# A fitted model's guesses for known or invented materials (not calculations)

1. Pt (100) on top of LaOS (201): ML-r2SCAN+rVV10 (remark: this method failed a lab check) work of separation 1.9 J m⁻²
2. Sn (101) on top of Ga<sub>2</sub>AsP (001) [zincblende (100)], coincidence cell 4: ML-r2SCAN+rVV10 (remark: this method failed a lab check) work of separation 1.1 J m⁻²
3. Na (110) on top of FeGa<sub>3</sub> (111), coincidence cell 2: ML-r2SCAN+rVV10 (remark: this method failed a lab check) work of separation 1.2 J m⁻²
4. Fm-3m Ag(111) on Fm-3m YSe(100): ML-r2SCAN+rVV10 (remark: this method failed a lab check) work of separation 1.4 J m⁻²
5. Ar (110) on top of InNbO<sub>4</sub> (010): ML-r2SCAN+rVV10 (remark: this method failed a lab check) work of separation 0.1 J m⁻²
6. AlN (10-10) on top of Ge<sub>2</sub>ON<sub>2</sub> (010): ML-r2SCAN+rVV10 (remark: this method failed a lab check) work of separation 3.4 J m⁻²
7. LiB<sub>3</sub>O<sub>5</sub> (100) on top of GaAs (110): ML-r2SCAN+rVV10 (remark: this method failed a lab check) work of separation 0.5 J m⁻²
8. Fm-3m Al(100) on Fddd Sc2S3(001): ML-r2SCAN+rVV10 (remark: this method failed a lab check) work of separation 0.7 J m⁻²
9. TaIr<sub>3</sub> (111) on top of ThOTe (001): ML-r2SCAN+rVV10 (remark: this method failed a lab check) work of separation 1.6 J m⁻²
10. RbCl (110) on top of Cu<sub>3</sub>TaS<sub>4</sub> (110), coincidence cell 2: ML-r2SCAN+rVV10 (remark: this method failed a lab check) work of separation 0.6 J m⁻²
11. Cs<sub>2</sub>S (001) on top of ScPdSb (110): ML-r2SCAN+rVV10 (remark: this method failed a lab check) work of separation 0.7 J m⁻²
12. Ge (100) on top of PbSe (111): ML-r2SCAN+rVV10 (remark: this method failed a lab check) work of separation 0.8 J m⁻²
13. CaB<sub>2</sub>O<sub>4</sub> (001) on top of PtS (110): ML-r2SCAN+rVV10 (remark: this method failed a lab check) work of separation 0.6 J m⁻²
14. hexagonal GaN (11-20) on top of AgCl (100): ML-r2SCAN+rVV10 (remark: this method failed a lab check) work of separation 1.3 J m⁻²
15. TiAl (110) on top of tetragonal HfO<sub>2</sub> (001): ML-r2SCAN+rVV10 (remark: this method failed a lab check) work of separation 1.9 J m⁻²
16. Im-3m V(110) on P6/mmm ZrB2(10-11): ML-r2SCAN+rVV10 (remark: this method failed a lab check) work of separation 4.7 J m⁻²
17. MgPSe<sub>3</sub> (0001) on top of Cs<sub>2</sub>TeCl<sub>6</sub> (110): ML-r2SCAN+rVV10 (remark: this method failed a lab check) work of separation 0.2 J m⁻²
18. InGaP<sub>2</sub> (112) [zincblende (110)] on top of BeO (10-10): ML-r2SCAN+rVV10 (remark: this method failed a lab check) work of separation 0.5 J m⁻²
19. Mo<sub>2</sub>C (101) on top of Cu (110), coincidence cell 3: ML-r2SCAN+rVV10 (remark: this method failed a lab check) work of separation 3.7 J m⁻²
20. Cmcm YSi(010) on P42/mnm GeO2(110): ML-r2SCAN+rVV10 (remark: this method failed a lab check) work of separation 2.1 J m⁻²
21. MoB (001) on top of ZrC (100): ML-r2SCAN+rVV10 (remark: this method failed a lab check) work of separation 3.3 J m⁻²
22. SrS<sub>2</sub> (112) on top of Dy<sub>2</sub>O<sub>3</sub> (110): ML-r2SCAN+rVV10 (remark: this method failed a lab check) work of separation 1.2 J m⁻²
23. VP (10-10) on top of HoAs (100): ML-r2SCAN+rVV10 (remark: this method failed a lab check) work of separation 1.0 J m⁻²
24. Dy<sub>2</sub>O<sub>2</sub>Te (101) on top of TiS<sub>2</sub> (0001): ML-r2SCAN+rVV10 (remark: this method failed a lab check) work of separation 0.9 J m⁻²